Surrogate-model predictions

[estimated HSE] monoclinic hafnium(IV) oxide in P2_1/c, defect pair of La replacing Hf and F in an interstitial position (La_Hf–F_i): E_bind (positive means attraction) for (La_Hf–F_i)′′ formed from La_Hf′ + F_i′ = 0.43 eV
[ML-predicted HSE] 4H-carborundum, defect pair of As replacing C and P replacing Si (As_C–P_Si) (remark: shallow levels aren't counted): (2+/0) defect level above the top of the valence band = 2.55 eV
[ML-HSE] α-quartz silicon(IV) oxide, defect pair of Sn replacing Si and Y replacing Si (Sn_Si–Y_Si): E_bind (positive means attraction) for neutral pair from neutral constituents = 0.27 eV
[surrogate r²SCAN] zinc monoselenide in F-43m, interstitial S diffusion, zinc-blende, -2 charge state: migration barrier = 1.22 eV
[ML-predicted HSE] bixbyite diindium trioxide, defect pair of As replacing O and an O vacancy defect (As_O–v_O) (remark: shallow levels aren't counted): (3+/+) defect level above the top of the valence band = 1.27 eV
[ML-HSE] HfZrO4 in Pc, Ga on Hf's site next to Ta on Zr's site, an ordered alloy: E_bind (positive means attraction) for neutral pair from neutral constituents = 4.2 eV
[ML-predicted r²SCAN] Al2O3 in C2/m, P migration by the vacancy mechanism, θ-phase, on Al's site, paired with a vacancy of Al, charge -1: migration barrier = 3.68 eV
[ML-estimated HSE] zinc-blende aluminium arsenide, defect pair of Li replacing Al and Ni replacing Al (Li_Al–Ni_Al) (remark: shallow levels aren't counted): (+/0) defect level above the top of the valence band = 0.07 eV
[surrogate HSE] wurtzite aluminium nitride in P6_3mc, defect pair of Fe replacing Al and Ta replacing Al (Fe_Al–Ta_Al) (remark: shallow levels aren't counted): (0/-) defect level above the top of the valence band = 4.83 eV
[ML-predicted HSE] hexagonal gallium mononitride, defect pair of Be in an interstitial position and interstitial Ga (Be_i–Ga_i): E_bind (positive means attraction) for neutral pair from neutral constituents = 0.7 eV
[estimated r²SCAN] yttrium oxide fluoride in R-3m, interstitial Pd diffusion, rhombohedral, neutral: migration barrier = 1.3 eV
[ML-estimated HSE] indium gallium zinc oxide in P2/m, defect pair of Ba replacing Zn and Ca replacing Zn (Ba_Zn–Ca_Zn), an ordered alloy (remark: shallow levels aren't counted): (2+/+) defect level above the top of the valence band = 0.16 eV
[surrogate HSE] ZB indium monophosphide, defect pair of Cl replacing P and Mn in an interstitial position (Cl_P–Mn_i) (remark: shallow levels aren't counted): (+/0) defect level above the top of the valence band = 1.17 eV
[ML-r²SCAN] boron nitride in F-43m, interstitial Co diffusion, zinc-blende, +1 charge state: migration barrier = 1.32 eV
[ML-predicted HSE] calcium difluoride in Fm-3m, defect pair of As replacing Ca and Ga replacing F (As_Ca–Ga_F): E_bind (positive means attraction) for neutral pair from neutral constituents = 3.69 eV
[ML-predicted HSE] disilicon dinitride oxide in Cmc2_1, defect pair of B replacing Si and Sc replacing Si (B_Si–Sc_Si): E_bind (positive means attraction) for (B_Si–Sc_Si)′′ formed from B_Si′ + Sc_Si′ = -0.52 eV
[ML-estimated HSE] monoclinic zirconium(IV) oxide, defect pair of C replacing O and Be in an interstitial position (C_O–Be_i): E_bind (positive means attraction) for Fermi energy at the conduction band edge = 0.41 eV
[ML-predicted HSE] Y2O3 in Ia-3, Pd migration by the interstitial mechanism, bixbyite, charge +1: migration barrier = 0.9 eV
[surrogate HSE] germanium(IV) oxide in P3_121, interstitial H diffusion, α-quartz, -1 charge state: migration barrier = 0.77 eV
[estimated HSE] zinc monoxide in P6_3mc, migration of the Se_O–v_O pair, wurtzite, neutral: migration barrier = 2.92 eV
[surrogate HSE] beta-trisilicon tetranitride, defect pair of Re replacing Si and Sn replacing Si (Re_Si–Sn_Si) (remark: shallow levels aren't counted): (+/0) defect level above the top of the valence band = 2.81 eV
[estimated HSE] anatase titanium(IV) oxide in I4_1/amd, defect pair of Be in an interstitial position and Cu in an interstitial position (Be_i–Cu_i) (remark: shallow levels aren't counted): (3+/+) defect level above the top of the valence band = 3.65 eV
[ML-HSE] tungstenite (tungsten(IV) sulfide) in P6_3/mmc, defect pair of P replacing W and Li in an interstitial position (P_W–Li_i): E_bind (positive means attraction) for Fermi energy at the valence band edge = 0.52 eV
[surrogate r²SCAN] zirconium(IV) silicate in I4_1/amd, interstitial Hf diffusion, zircon-type, +2 charge state: migration barrier = 0.51 eV
[surrogate HSE] hexagonal lanthanum sesquioxide in P-3m1, defect pair of Cl replacing O and Si replacing La (Cl_O–Si_La): E_bind (positive means attraction) for (Cl_O–Si_La)^× formed from Cl_O^• + Si_La′ = 1 eV
[surrogate HSE] β-gallium sesquioxide, defect pair of Li replacing Ga and a Ga vacancy defect (Li_Ga–v_Ga) (remark: shallow levels aren't counted): (0/-) defect level above the top of the valence band = 1.77 eV
[ML-estimated HSE] zinc-blende ZnS in F-43m, O on S's site next to interstitial Cr: E_bind (positive means attraction) for Fermi energy at the valence band edge = 0.34 eV
[surrogate HSE] rhombohedral lanthanum aluminium oxide, defect pair of Si replacing Al and Zr replacing La (Si_Al–Zr_La) (remark: shallow levels aren't counted): (2+/+) defect level above the top of the valence band = 4.69 eV
[ML-estimated HSE] zinc-blende Si0.5Ge0.5 in F-43m, defect pair of In replacing Ge and Li in an interstitial position (In_Ge–Li_i), an ordered alloy: E_bind (positive means attraction) for neutral pair from neutral constituents = 1.59 eV
[ML-estimated HSE] MgO in Fm-3m, Na on Mg's site next to P on Mg's site (remark: shallow levels aren't counted): (2+/0) defect level above the top of the valence band = 3.3 eV
[surrogate HSE] wurtzite BeO in P63mc, P on Be's site next to Y on Be's site: E_bind (positive means attraction) for (P_Be–Y_Be)′′ formed from P_Be′ + Y_Be′ = 3.01 eV
[ML-predicted HSE] zinc-blende gallium monoarsenide, defect pair of Be replacing Ga and Ta replacing Ga (Be_Ga–Ta_Ga) (remark: shallow levels aren't counted): (+/0) defect level above the top of the valence band = 0.85 eV